monoclinic CsCoH3Te3O6 (C2/c, No. 15) was studied in ML-r²SCAN+U, where its slope of Eg versus pressure equals -69 meV/GPa.